Estimates from a network trained on simulations for materials that may not exist (not first-principles results).

- NiTe$_{2}$/1L TiS$_{3}$ contact: ML-r²SCAN+rVV10 rigid work of separation 0.34 J/m²
- PtTe$_{2}$/1L HfSe$_{2}$ contact: ML-r²SCAN+rVV10 rigid work of separation 0.26 J/m²
- monolayer SnS2 on graphite: ML-r²SCAN+rVV10 rigid work of separation 0.28 J/m²
- monolayer MoSSe (S side down) on IrTe2: ML-r²SCAN+rVV10 rigid work of separation 0.32 J/m²
- monolayer arsenene on TaN(100): ML-r²SCAN+rVV10 rigid work of separation 2.26 J/m²
- Pd(100)/1L SnS contact: ML-r²SCAN+rVV10 rigid work of separation 2.48 J/m²
- graphite/1L PdS$_{2}$ contact: ML-r²SCAN+rVV10 rigid work of separation 0.31 J/m²
- monolayer WSSe (Se side down) on Ru(10-11): ML-r²SCAN+rVV10 rigid work of separation 1.33 J/m²
- Sn(100)/1L TiS$_{3}$ contact: ML-r²SCAN+rVV10 rigid work of separation 0.43 J/m²
- PtTe$_{2}$/1L ZrS$_{3}$ contact: ML-r²SCAN+rVV10 rigid work of separation 0.30 J/m²
- NbN(100)/1L WSi$_{2}$N$_{4}$ contact: ML-r²SCAN+rVV10 rigid work of separation 0.57 J/m²
- Cu(100)/1L PbI$_{2}$ contact: ML-r²SCAN+rVV10 rigid work of separation 0.48 J/m²
- Sb(01-12)/1L ZrS$_{3}$ contact: ML-r²SCAN+rVV10 rigid work of separation 0.34 J/m²
- Co(0001)/1L PtTe$_{2}$ contact: ML-r²SCAN+rVV10 rigid work of separation 1.52 J/m²
- monolayer SnS2 on Ni(111): ML-r²SCAN+rVV10 rigid work of separation 2.83 J/m²
- Ir(100)/1L phosphorene contact: ML-r²SCAN+rVV10 rigid work of separation 4.62 J/m²
- Pb(110)/1L Sb$_{2}$Te$_{3}$ contact: ML-r²SCAN+rVV10 rigid work of separation 0.47 J/m²
- Au(110)/1L ZrS$_{2}$ contact: ML-r²SCAN+rVV10 rigid work of separation 0.82 J/m²
- Zn(0001)/1L MoTe$_{2}$ contact: ML-r²SCAN+rVV10 rigid work of separation 0.47 J/m²
- Hf(0001)/1L GaS contact: ML-r²SCAN+rVV10 rigid work of separation 5.47 J/m²
- Bi(0001)/1L GaTe contact: ML-r²SCAN+rVV10 rigid work of separation 0.23 J/m²
- Ru(11-20)/1L HfS$_{2}$ contact: ML-r²SCAN+rVV10 rigid work of separation 2.78 J/m²
- Bi(0001)/1L MoSe$_{2}$ contact: ML-r²SCAN+rVV10 rigid work of separation 0.29 J/m²
- RhTe$_{2}$/1L WSi$_{2}$N$_{4}$ contact: ML-r²SCAN+rVV10 rigid work of separation 0.29 J/m²